Approximate values from a learned model for real and hypothetical materials (not simulated directly).

ML-r²SCAN+rVV10 run on Au(001) on TiSi-ended Ti5Si3(10−11) (Mn5Si3 structure) (remark: this method failed a lab check) finished: wetting angle θ = 0 deg
ML-r²SCAN+rVV10 run on Sc(0001) on TaN(001) (rock salt structure) (remark: this method failed a lab check) finished: wetting angle θ = 1 deg
ML-r²SCAN+rVV10 run on Ag (001)/monazite-structured LaPO4 (010) (remark: this method failed a lab check) finished: wetting angle θ = 127 deg
ML-r²SCAN+rVV10 run on Nb (110)/scheelite-structured LiYF4 (112) (remark: this method failed a lab check) finished: wetting angle θ = 135 deg
ML-r²SCAN+rVV10 run on Cd (0001)/B-terminated aluminium diboride-structured AlB2 (10−14) (remark: this method failed a lab check) finished: wetting angle θ = 0 deg
ML-r²SCAN+rVV10 run on Pb (111)/rutile-structured RuO2 (110) (remark: this method failed a lab check) finished: wetting angle θ = 0 deg
ML-r²SCAN+rVV10 run on TiN(001) on ZrC(001) (rock salt structure) (remark: this method failed a lab check) finished: wetting angle θ = 103 deg
ML-r²SCAN+rVV10 run on Sn (100)/MgB-terminated aluminium diboride-structured MgB2 (10−14) (remark: this method failed a lab check) finished: wetting angle θ = 2 deg
ML-r²SCAN+rVV10 run on In (101)/γ-LiAlO2-structured LiAlO2 (100) (remark: this method failed a lab check) finished: wetting angle θ = 106 deg
ML-r²SCAN+rVV10 run on CuAu (101)/wurtzite-structured AlN (11−20) (remark: this method failed a lab check) finished: wetting angle θ = 81 deg
ML-r²SCAN+rVV10 run on Cd (0001)/ilmenite-structured ZnTiO3 (10−14) (remark: this method failed a lab check) finished: wetting angle θ = 78 deg
ML-r²SCAN+rVV10 run on NiAl (110)/FeSi-structured RhSi (001) (remark: this method failed a lab check) finished: wetting angle θ = 65 deg
ML-r²SCAN+rVV10 run on Ca (001)/calcite-structured CaCO3 (10−14) (remark: this method failed a lab check) finished: wetting angle θ = 57 deg
ML-r²SCAN+rVV10 run on Au (111)/Ti-terminated 312 MAX-structured Ti3SiC2 (0001) (remark: this method failed a lab check) finished: wetting angle θ = 0 deg
ML-r²SCAN+rVV10 run on Ru(0001) on YSi(010) (CrB structure) (remark: this method failed a lab check) finished: wetting angle θ = 92 deg
ML-r²SCAN+rVV10 run on Cu (111)/B-terminated aluminium diboride-structured AlB2 (0001) (remark: this method failed a lab check) finished: wetting angle θ = 39 deg